Calculated results with some random noise added

β-Si3N4, hafnium replacing a silicon atom paired with hafnium in place of one silicon atom by approximate HSE06 (remark: some electrons of Hf_Si–Hf_Si(-3) may be the host's own) => -2/-3 thermodynamic level (from VBM) 5.65 eV
θ-Al2O3 (space group C2/m), nearest-neighbour configuration of an empty Al lattice site and substitutional Ga on the Al site by approximate HSE06 (remark: Ga_Al–v_Al(-3) may not be converged; v_Al(-3) may not be converged) => binding energy (positive if they attract) (Ga_Al(0) + v_Al(-3) → Ga_Al–v_Al(-3)) 0.64 eV
sinoite (Si2N2O), C_N-N_O pair by approximate HSE06 => fixed-charge binding energy (q = +1) 0.74 eV
monoclinic ZrO2, F at a site normally held by O and one C atom in place of a host O atom on neighbouring sites by approximate HSE06 (remark: the host may rearrange around C_O(+4)) => binding energy (positive if they attract) (C_O(+4) + F_O(+1) → C_O–F_O(+5)) 0.09 eV
A-type La2O3, N on O's site next to Y on La's site by approximate HSE06 => energy lowering upon pairing, N_O(-1) + Y_La(0) → N_O–Y_La(-1) -0.07 eV
wurtzite ZnO, one N atom in place of a host O atom adjacent to F at a site normally held by O by approximate HSE06 (remark: F_O–N_O(+5) has rearranged away from the named sites; F_O–N_O(+5) may not be converged) => transition level above valence band (+5/+1) 0.37 eV
Sc2O3, Zn interstitial [+2], bixbyite by approximate HSE06 => migration barrier (in all three dimensions) 0.7 eV
4H-SiC (space group P63mc), substitutional Ti on the Si site directly beside Al at a site normally held by Si by approximate HSE06 (remark: a level of Al_Si(0) may be missing) => binding energy for all-neutral constituents -0.1 eV